Estimated by a model fitted to DFT

compound; method; remark; result
I4/mcm Fe2B(101) on Pm-3m NbO(100); estimated r2SCAN+rVV10; -; work of separation (WoS) 4.23 J/m²
Sr(111) on a LaPO4(010) substrate; estimated r2SCAN+rVV10; this method failed a lab check: a work of adhesion's change between two substrates; interfacial cleavage energy 0.59 J/m²
I4/mmm TiAl3(112) on P42/n Nb3Si(100); estimated r2SCAN+rVV10; -; work of separation (WoS) 3.67 J/m²
LaSb(100) [Fm-3m]/PrH2(110) [Fm-3m] stack; estimated r2SCAN+rVV10; -; work of separation (WoS) 0.95 J/m²